Surrogate-model predictions

{"compound": "film of orthorhombic FeAl₆(001) on orthorhombic Y₃TaO₇(110)", "method": "ML-estimated r²SCAN+rVV10", "remark": "this method failed a lab check: work of separation", "work of interfacial separation [J m-2]": 1.73}
{"compound": "film of cubic AlAs(110) on cubic Si(111)", "method": "ML-estimated r²SCAN+rVV10", "work of interfacial separation [J m-2]": 1.74}
{"compound": "Ir(111) on a V₂C(111) substrate", "method": "ML-estimated r²SCAN+rVV10", "remark": "this method has passed no lab check, and failed one on pairs that react", "work of separation (WoS) [J m-2]": 4.73}
{"compound": "film of cubic PdCu₃(110) on hexagonal Co(0001)", "method": "ML-estimated r²SCAN+rVV10", "work of interfacial separation [J m-2]": 3.04}
{"compound": "film of cubic Mo₃Ge(100) on cubic Xe(100)", "method": "ML-estimated r²SCAN+rVV10", "remark": "this method failed a lab check: work of separation", "work of interfacial separation [J m-2]": 0.29}
{"compound": "W(110) on a KBr(001) substrate", "method": "ML-estimated r²SCAN+rVV10", "remark": "this method failed a lab check: a work of adhesion's change between two substrates", "work of separation (WoS) [J m-2]": 0.52}
{"compound": "film of cubic PrCd(110) on rhombohedral B₆P(01-12)", "method": "ML-estimated r²SCAN+rVV10", "remark": "this method failed a lab check: work of separation", "work of interfacial separation [J m-2]": 2.67}
{"compound": "P63/mmc Ti2GaN(0001) on Fm-3m HoS(100)", "method": "ML-estimated r²SCAN+rVV10", "work of interfacial separation [J m-2]": 2.29}